Output of a DFT surrogate

Within ML-r2SCAN+rVV10, amorphous Sb27In25Te48 (remark: a learned potential made the glass) is found to have a modulus of elasticity of 26.4 GPa.

amorphous Ge25In45Se30 was studied in ML-r2SCAN+rVV10 (remark: a learned potential made the glass), where its modulus of elasticity equals 43.8 GPa.

amorphous W0.18Ge0.09As0.31Te0.42 was studied in ML-r2SCAN+rVV10 (remark: a learned potential made the glass), where its modulus of elasticity equals 31.3 GPa.

Zn₀.₅Si₀.₃₁P₀.₁₉Ox glass was studied in ML-r2SCAN+rVV10 (remark: a learned potential made the glass), where its modulus of elasticity equals 68 GPa.

amorphous B70Ni30 oxide was studied in ML-r2SCAN+rVV10 (remark: a learned potential made the glass), where its modulus of elasticity equals 51.6 GPa.

Within ML-r²SCAN, amorphous Fe0.85Ni0.06B0.09 (remark: a learned potential made the glass; the modulus is about 15% above a fully relaxed glass's) is found to have a modulus of elasticity of 152 GPa.

Within ML-r2SCAN+rVV10, amorphous C-Si-H (25 at.% Si and 5 at.% H, balance C, mass density 2.418 g cm⁻³) (remark: a learned potential made the glass) is found to have a modulus of elasticity of 210 GPa.

amorphous Ti0.58Fe0.17B0.25 was studied in ML-r²SCAN (remark: a learned potential made the glass; the modulus is about 15% above a fully relaxed glass's), where its modulus of elasticity equals 144 GPa.

amorphous Zr0.8La0.11Hf0.09O1.94 was studied in ML-r2SCAN+rVV10 (remark: a learned potential made the glass), where its modulus of elasticity equals 132 GPa.

Within ML-r2SCAN+rVV10, amorphous silicon magnesium oxynitride (Mg/(Si+Mg) = 0.42, N/(N+O) = 0.48) (remark: a learned potential made the glass) is found to have a modulus of elasticity of 152 GPa.

amorphous In0.62Al0.14Si0.13Ga0.11O1.565 was studied in ML-r2SCAN+rVV10 (remark: a learned potential made the glass), where its modulus of elasticity equals 105 GPa.

Within ML-r2SCAN+rVV10, amorphous Hf0.83B0.1Nb0.07O1.98 (remark: a learned potential made the glass) is found to have a modulus of elasticity of 137 GPa.